# Surrogate-model predictions (not calculations)

Q: What does ML-HSE06+SOC give for the Si₀.₇₈₁₂₅Ge₀.₂₁₈₇₅/Si₀.₅₉₃₇₅Ge₀.₄₀₆₂₅ heterojunction, (110) orientation, at the in-plane lattice constant of GaAs (remark: this method failed a lab check)?
A: The valence-band edge of Si₀.₇₈₁₂₅Ge₀.₂₁₈₇₅ above that of Si₀.₅₉₃₇₅Ge₀.₄₀₆₂₅ is -0.10 eV.

Task: estimate the ML-HSE06+SOC result for the Si₀.₁₂₅Ge₀.₈₇₅/germanium heterojunction, (001) orientation, at the in-plane lattice constant of Si₀.₃₇₅Ge₀.₆₂₅ (remark: this method failed a lab check).
Answer: valence-band edge of Si₀.₁₂₅Ge₀.₈₇₅ above that of Ge -0.13 eV

Task: estimate the ML-HSE06+SOC result for the MgS₀.₃₇₅Se₀.₆₂₅/AlAs₀.₅P₀.₅ heterojunction, (001) orientation, at the in-plane lattice constant of InP (remark: this method failed a lab check).
Answer: valence-band edge of MgS₀.₃₇₅Se₀.₆₂₅ above that of AlAs₀.₅P₀.₅ -1.55 eV

Q: What does ML-HSE06+SOC give for the In₀.₃₁₂₅Al₀.₆₈₇₅As₀.₃₁₂₅Sb₀.₆₈₇₅/indium arsenide heterojunction, (001) orientation, at the in-plane lattice constant of InP (remark: this method failed a lab check)?
A: The valence-band edge of In₀.₃₁₂₅Al₀.₆₈₇₅As₀.₃₁₂₅Sb₀.₆₈₇₅ above that of InAs is 0.32 eV.

Q: What does ML-HSE06+SOC give for the germanium/Si₀.₉₆₈₇₅Ge₀.₀₃₁₂₅ heterojunction, (001) orientation, at the in-plane lattice constant of GaAs (remark: this method failed a lab check)?
A: The valence-band edge of Ge above that of Si₀.₉₆₈₇₅Ge₀.₀₃₁₂₅ is 0.59 eV.

Q: What does ML-HSE06+SOC give for the In₀.₂₅Ga₀.₇₅As₀.₆₈₇₅Sb₀.₃₁₂₅/GaAs₀.₃₁₂₅Sb₀.₆₈₇₅ heterojunction, (001) orientation, at the in-plane lattice constant of GaSb (remark: this method failed a lab check)?
A: The valence-band edge of In₀.₂₅Ga₀.₇₅As₀.₆₈₇₅Sb₀.₃₁₂₅ above that of GaAs₀.₃₁₂₅Sb₀.₆₈₇₅ is -0.11 eV.

Q: What does ML-HSE06+SOC give for the In₀.₈₇₅Ga₀.₁₂₅As₀.₅₆₂₅P₀.₄₃₇₅/In₀.₅₆₂₅Al₀.₃₁₂₅Ga₀.₁₂₅As heterojunction, (001) orientation, at the in-plane lattice constant of InP (remark: this method failed a lab check)?
A: The valence-band edge of In₀.₈₇₅Ga₀.₁₂₅As₀.₅₆₂₅P₀.₄₃₇₅ above that of In₀.₅₆₂₅Al₀.₃₁₂₅Ga₀.₁₂₅As is 0.02 eV.

Task: estimate the ML-HSE06+SOC result for the Al₀.₂₅Ga₀.₇₅As₀.₉₃₇₅Sb₀.₀₆₂₅/In₀.₅₆₂₅Al₀.₄₃₇₅As₀.₃₇₅P₀.₆₂₅ heterojunction, (001) orientation, at the in-plane lattice constant of Si₀.₇₅Ge₀.₂₅ (remark: this method failed a lab check).
Answer: valence-band edge of Al₀.₂₅Ga₀.₇₅As₀.₉₃₇₅Sb₀.₀₆₂₅ above that of In₀.₅₆₂₅Al₀.₄₃₇₅As₀.₃₇₅P₀.₆₂₅ 0.40 eV

Q: What does ML-HSE06+SOC give for the In₀.₅Ga₀.₅As/In₀.₇₅Al₀.₂₅As heterojunction, (110) orientation, at the in-plane lattice constant of InAs (remark: this method failed a lab check)?
A: The valence-band edge of In₀.₅Ga₀.₅As above that of In₀.₇₅Al₀.₂₅As is 0.19 eV.

Q: What does ML-HSE06+SOC give for the In₀.₁₈₇₅Ga₀.₈₁₂₅Sb/magnesium sulfide heterojunction, (001) orientation, at the in-plane lattice constant of InAs (remark: this method failed a lab check)?
A: The valence-band edge of In₀.₁₈₇₅Ga₀.₈₁₂₅Sb above that of MgS is 2.51 eV.

Task: estimate the ML-HSE06+SOC result for GaP0.3125Sb0.6875/AlAs on GaAs0.3125Sb0.6875(001) (remark: this method failed a lab check).
Answer: valence-band edge of GaP₀.₃₁₂₅Sb₀.₆₈₇₅ above that of AlAs 0.82 eV

Task: estimate the ML-HSE06+SOC result for the zinc oxide/Mg₀.₁₂₅Cd₀.₁₈₇₅Zn₀.₆₈₇₅O heterojunction, (0001) orientation, at the in-plane lattice constant of Cd₀.₁₂₅Zn₀.₈₇₅O (remark: this method failed a lab check).
Answer: valence-band edge of ZnO above that of Mg₀.₁₂₅Cd₀.₁₈₇₅Zn₀.₆₈₇₅O 0.04 eV

Task: estimate the ML-HSE06+SOC result for the In₀.₁₈₇₅Al₀.₀₆₂₅Ga₀.₇₅As/In₀.₂₅Ga₀.₇₅As₀.₅P₀.₅ heterojunction, (001) orientation, at the in-plane lattice constant of GaAs (remark: this method failed a lab check).
Answer: valence-band edge of In₀.₁₈₇₅Al₀.₀₆₂₅Ga₀.₇₅As above that of In₀.₂₅Ga₀.₇₅As₀.₅P₀.₅ 0.24 eV

Task: estimate the ML-HSE06+SOC result for GaAs0.1875Sb0.8125/InSb on GaAs(001) (remark: this method failed a lab check).
Answer: valence-band edge of GaAs₀.₁₈₇₅Sb₀.₈₁₂₅ above that of InSb -0.45 eV

Q: What does ML-HSE06+SOC give for the GaAs₀.₉₃₇₅P₀.₀₆₂₅/Al₀.₄₃₇₅Ga₀.₅₆₂₅As₀.₂₅Sb₀.₇₅ heterojunction, (001) orientation, at the in-plane lattice constant of InAs₀.₂₅P₀.₇₅ (remark: this method failed a lab check)?
A: The valence-band edge of GaAs₀.₉₃₇₅P₀.₀₆₂₅ above that of Al₀.₄₃₇₅Ga₀.₅₆₂₅As₀.₂₅Sb₀.₇₅ is -0.20 eV.

Task: estimate the ML-HSE06+SOC result for the In₀.₁₂₅Ga₀.₈₇₅As/GaP₀.₇₅Sb₀.₂₅ heterojunction, (110) orientation, at the in-plane lattice constant of Ge (remark: this method failed a lab check).
Answer: valence-band edge of In₀.₁₂₅Ga₀.₈₇₅As above that of GaP₀.₇₅Sb₀.₂₅ 0.00 eV

Task: estimate the ML-HSE06+SOC result for the Si₀.₃₇₅Ge₀.₆₂₅/Al₀.₈₇₅Ga₀.₁₂₅As heterojunction, (001) orientation, at the in-plane lattice constant of Si₀.₉₀₆₂₅Ge₀.₀₉₃₇₅ (remark: this method failed a lab check).
Answer: valence-band edge of Si₀.₃₇₅Ge₀.₆₂₅ above that of Al₀.₈₇₅Ga₀.₁₂₅As 0.72 eV

Task: estimate the ML-HSE06+SOC result for InAs0.875Sb0.125/Cd0.375Mg0.625S0.375Te0.625 on GaSb(001) (remark: this method failed a lab check).
Answer: valence-band edge of InAs₀.₈₇₅Sb₀.₁₂₅ above that of Cd₀.₃₇₅Mg₀.₆₂₅S₀.₃₇₅Te₀.₆₂₅ 0.75 eV

Q: What does ML-HSE06+SOC give for Hg0.6875Cd0.3125Se/Zn0.625Mg0.375S0.25Te0.75 on ZnTe(001) (remark: this method failed a lab check)?
A: The valence-band edge of Hg₀.₆₈₇₅Cd₀.₃₁₂₅Se above that of Zn₀.₆₂₅Mg₀.₃₇₅S₀.₂₅Te₀.₇₅ is 0.00 eV.

Q: What does ML-HSE06+SOC give for the In₀.₀₆₂₅Ga₀.₉₃₇₅N/In₀.₁₂₅Ga₀.₈₇₅N heterojunction, (0001) orientation, at the in-plane lattice constant of GaN (remark: this method failed a lab check)?
A: The valence-band edge of In₀.₀₆₂₅Ga₀.₉₃₇₅N above that of In₀.₁₂₅Ga₀.₈₇₅N is -0.09 eV.

Q: What does ML-HSE06+SOC give for Zn0.25Cd0.75Se/Cd0.625Mg0.375Se on InP(001) (remark: this method failed a lab check)?
A: The valence-band edge of Zn₀.₂₅Cd₀.₇₅Se above that of Cd₀.₆₂₅Mg₀.₃₇₅Se is 0.26 eV.

Task: estimate the ML-HSE06+SOC result for In0.5625Al0.4375As0.875Sb0.125/AlAs on InAs(001) (remark: this method failed a lab check).
Answer: valence-band edge of In₀.₅₆₂₅Al₀.₄₃₇₅As₀.₈₇₅Sb₀.₁₂₅ above that of AlAs 0.19 eV

Q: What does ML-HSE06+SOC give for the In₀.₂₅Al₀.₇₅N/In₀.₁₂₅Al₀.₂₅Ga₀.₆₂₅N heterojunction, (101̄0) orientation, at the in-plane lattice constant of Al₀.₁₈₇₅Ga₀.₈₁₂₅N (remark: this method failed a lab check)?
A: The valence-band edge of In₀.₂₅Al₀.₇₅N above that of In₀.₁₂₅Al₀.₂₅Ga₀.₆₂₅N is -0.20 eV.

Task: estimate the ML-HSE06+SOC result for the Si₀.₇₅Ge₀.₂₅/Si₀.₆₈₇₅Ge₀.₁₈₇₅Sn₀.₁₂₅ heterojunction, (001) orientation, at the in-plane lattice constant of Ge (remark: this method failed a lab check).
Answer: valence-band edge of Si₀.₇₅Ge₀.₂₅ above that of Si₀.₆₈₇₅Ge₀.₁₈₇₅Sn₀.₁₂₅ -0.07 eV